At the ML-r²SCAN level, the (001) surface of YB2Ge2 (space group Pbam) shows a WF of 4.52 eV.